These calculated values have been blurred a little, so none is exact

Q: What does approximate DFT-HSE06 give for Si on Ga's site next to a vacancy of P in zinc-blende GaP (F-43m) (remark: Si_Ga–v_P can rearrange into a lower defect; v_P(-3) can rearrange into a lower defect; v_P can rearrange into a lower defect; a lower state of v_P(-3) may be missing)?
A: The complex binding energy (> 0 is attractive) for E$_{F}$ at the CBM is 0.42 eV.

Q: What does approximate DFT-HSE06 give for a pair made of F in an interstitial position and substitutional As in Si?
A: The complex binding energy (> 0 is attractive) for As$_{Si}$ (q = +1) + F$_{i}$ (q = +1) ⇌ (As$_{Si}$–F$_{i}$) (q = +2) is -0.29 eV.

Q: What does approximate DFT-HSE06 give for a pair made of a N vacancy and a Be-for-B substitution in BN (F-43m) (remark: v_N can rearrange into a lower defect)?
A: The complex binding energy (> 0 is attractive) for Be$_{B}$ (q = -1) + V$_{N}$ (q = +1) ⇌ (Be$_{B}$–V$_{N}$) (q = 0) is 1.42 eV.

Q: What does approximate DFT-HSE06 give for a pair made of a S vacancy and a Cl-for-S substitution in cubic SZn?
A: The complex binding energy (> 0 is attractive) for Cl$_{S}$ (q = +1) + V$_{S}$ (q = 0) ⇌ (Cl$_{S}$–V$_{S}$) (q = +1) is 0.21 eV.

Task: estimate the approximate DFT-HSE06 result for a pair made of interstitial O and a Hf-for-Y substitution in cubic O$_{3}$Y$_{2}$.
Answer: complex binding energy (> 0 is attractive) for neutral defects 3.06 eV

Task: estimate the approximate DFT-HSE06 result for a pair made of a Zr-for-In substitution and a Sn-for-In substitution in bixbyite In$_{2}$O$_{3}$.
Answer: complex binding energy (> 0 is attractive) for E$_{F}$ at midgap -0.45 eV

Task: estimate the approximate DFT-HSE06 result for a pair made of a Sc-for-Al substitution and a B-for-Al substitution in AlN.
Answer: complex binding energy (> 0 is attractive) for B$_{Al}$ (q = 0) + Sc$_{Al}$ (q = 0) ⇌ (B$_{Al}$–Sc$_{Al}$) (q = 0) 0.11 eV

Task: estimate the approximate DFT-HSE06 result for a pair made of a Si-for-Al substitution and a C-for-As substitution in AlAs.
Answer: complex binding energy (> 0 is attractive) for E$_{F}$ at the CBM 0.36 eV

Q: What does approximate DFT-HSE06 give for C on N's site next to S on N's site in wurtzite GaN (P63mc)?
A: The complex binding energy (> 0 is attractive) for neutral defects is 2.92 eV.

Task: estimate the approximate DFT-HSE06 result for a magnesium divacancy in MgO.
Answer: complex binding energy (> 0 is attractive) for V$_{Mg}$ (q = -2) + V$_{Mg}$ (q = -1) ⇌ (V$_{Mg}$–V$_{Mg}$) (q = -3) -0.24 eV

Q: What does approximate DFT-HSE06 give for a pair made of interstitial Zn and a Cu-for-Zn substitution in OZn (remark: Cu_Zn–Zn_i(+2) has rearranged away from the named sites)?
A: The complex binding energy (> 0 is attractive) for E$_{F}$ at the VBM is 0.41 eV.

Q: What does approximate DFT-HSE06 give for a pair made of a Sr-for-Hf substitution and a C-for-O substitution in HfO$_{4}$Zr (Pc) (long-range-ordered alloy)?
A: The complex binding energy (> 0 is attractive) for C$_{O}$ (q = 0) + Sr$_{Hf}$ (q = -2) ⇌ (C$_{O}$–Sr$_{Hf}$) (q = -2) is 1 eV.